Estimates from a network trained on simulations for real and hypothetical materials (not simulated directly).

According to ML-r2SCAN+rVV10, paired Se-on-Si and Si-on-Se antisites in TlSi$_{3}$Pd$_{2}$Se$_{9}$ (space group No. 14) (charge: 0) has a close anti-site pair energy of 3.2 eV.
According to ML-r2SCAN, V and Ta on each other's sites in TaV3 (space group I4/mmm) (charge: 0) has a close anti-site pair energy of 0.1 eV.
At the ML-r2SCAN level, paired Ge-on-Si and Si-on-Ge antisites in Hf$_{2}$Zr$_{4}$Si$_{3}$Ge$_{9}$ (space group No. 11) (charge: 0) shows a close anti-site pair energy of 0.0 eV.
At the ML-r2SCAN level, Ga and Mg on each other's sites in Mg2Co5GaB2 (space group P4/mbm) (charge: 0) shows a close anti-site pair energy of 1.2 eV.
According to ML-r2SCAN, paired Rh-on-Y and Y-on-Rh antisites in intermetallic YRh (space group No. 62) (charge: 0) has a close anti-site pair energy of 4.3 eV.
According to ML-r2SCAN, paired La-on-Pd and Pd-on-La antisites in intermetallic LaPd (space group No. 63) (charge: 0) has a close anti-site pair energy of 2.9 eV.
According to ML-r2SCAN, paired S-on-Te and Te-on-S antisites in ordered ZnTe$_{0.75}$S$_{0.25}$ (space group No. 215) (charge: 0) has a close anti-site pair energy of -0.2 eV.
At the ML-r2SCAN level, paired Ga-on-Sc and Sc-on-Ga antisites in ScGaO$_{3}$ (scandium gallium oxide) (space group No. 185) (charge: 0) shows a close anti-site pair energy of 1.0 eV.
According to ML-r2SCAN, paired Pt-on-Ga and Ga-on-Pt antisites in intermetallic RuPtGa$_{2}$ (space group No. 123) (charge: 0) has a close anti-site pair energy of 1.5 eV.
At the ML-r2SCAN level, paired Dy-on-Y and Y-on-Dy antisites in Nd$_{28}$Dy$_{7}$Y$_{21}$GaFe (space group No. 31) (charge: 0) shows a close anti-site pair energy of -0.2 eV.
According to ML-r2SCAN, paired Al-on-Pd and Pd-on-Al antisites in intermetallic Pd$_{21}$Al$_{8}$ (space group No. 88) (charge: 0) has a close anti-site pair energy of 0.9 eV.
According to ML-r2SCAN, La and Pt on each other's sites in LaIrPt (space group Imma) (charge: 0) has a close anti-site pair energy of 3.1 eV.
At the ML-r2SCAN level, paired V-on-S and S-on-V antisites in La$_{2}$MnVS$_{6}$ (lanthanum manganese vanadium sulfide) (space group No. 14) (charge: 0) shows a close anti-site pair energy of 4.3 eV.
At the ML-r2SCAN level, paired Nb-on-N and N-on-Nb antisites in FeNbN (iron niobium nitride) (space group No. 129) (charge: 0) shows a close anti-site pair energy of 8.1 eV.
According to ML-r2SCAN, paired Ba-on-Pb and Pb-on-Ba antisites in barium orthoplumbate (Ba$_{2}$PbO$_{4}$) (space group No. 139) (charge: 0) has a close anti-site pair energy of 4.4 eV.
According to ML-r2SCAN, paired Ba-on-Si and Si-on-Ba antisites in Ba$_{3}$Si (barium silicide) (space group No. 62) (charge: 0) has a close anti-site pair energy of 2.6 eV.